Wherever a method is named below, the value is a machine-learned estimate of what it would give, not a calculation or measurement. Some random noise has been added.

Within the ML-r2SCAN approximation, the interfacial segregation energy (energy at the preferred interface site, taking the semiconductor interior as zero) for substitutional Mg on the Si site at the boundary between silicon(110) and a film of titanium aluminide (remark: an idealized interface) takes the value -3.0 eV.
With exchange and correlation described by ML-r2SCAN, the interface segregation energy (lowest-energy interface site minus semiconductor bulk site) for a single Ga atom replacing Si at the junction of a-Ta0.7La0.3O2.2 and silicon(100) (remark: an idealized interface; a learned potential made the glass) is 0.0 eV.
The short answer is that the ML-HSE06 total binding energy (neutral cluster relative to all its separate neutral parts, positive if bound) for the vacancy-dopant cluster Se2Sb2V in diamond-cubic germanium (Fd-3m, cubic) is 7.15 eV.
The ML-HSE06 data give the Eb for neutral defects (> 0 is attractive) for interstitial Au next to interstitial W in wurtzite AlN (P63mc) as about 2.85 eV.
Density functional theory with ML-r2SCAN puts the segregation energy (final minus initial energy as the dopant leaves the semiconductor interior for the best interface site) for substitutional Mg located at the silicon(110)/TiPt3 boundary (remark: an idealized interface) at -2.90 eV.
For the dititanium nitride/silicon(100) interface with Zn at an interstitial site (remark: an idealized interface), ML-r2SCAN gives the minimum segregation energy (interface minus semiconductor interior, at the most favourable site) as -2.2 eV.
